Values estimated by a neural network for possibly hypothetical materials (not first-principles results).

When BL ZrTeS is calculated with ML-r2SCAN+rVV10 (remark: this method failed a lab check), the work of separation W_sep is 0.283 J m-2.
We ran ML-r2SCAN+rVV10 on BL ScPSe4 (remark: this method failed a lab check) and found that its work of separation W_sep is 0.249 J m-2.
When BL NbPt2Te2 is calculated with ML-r2SCAN+rVV10 (remark: this method failed a lab check), the work of separation W_sep is 0.401 J m-2.
We ran ML-r2SCAN+rVV10 on bilayer SnTe2 (remark: this method failed a lab check) and found that its work of separation W_sep is 0.323 J m-2.
We ran ML-r2SCAN+rVV10 on BL TiBr2 (remark: this method failed a lab check) and found that its work of separation W_sep is 0.201 J m-2.
We ran ML-r2SCAN+rVV10 on BL GaTe (remark: this method failed a lab check) and found that its work of separation W_sep is 0.232 J m-2.
We ran ML-r2SCAN+rVV10 on BL Zr2SiVI2 (remark: this method failed a lab check) and found that its work of separation W_sep is 0.307 J m-2.
We ran ML-r2SCAN+rVV10 on BL Na2Pt(OH)6 (remark: this method failed a lab check) and found that its work of separation W_sep is 0.620 J m-2.
We ran ML-r2SCAN+rVV10 on BL AuBr (remark: this method failed a lab check) and found that its work of separation W_sep is 0.255 J m-2.
We ran ML-r2SCAN+rVV10 on bilayer WNCl3 (remark: this method failed a lab check) and found that its work of separation W_sep is 0.181 J m-2.
We ran ML-r2SCAN+rVV10 on BL MgY2S4 (remark: this method failed a lab check) and found that its work of separation W_sep is 0.314 J m-2.
We ran ML-r2SCAN+rVV10 on BL NbF4 (remark: this method failed a lab check) and found that its work of separation W_sep is 0.428 J m-2.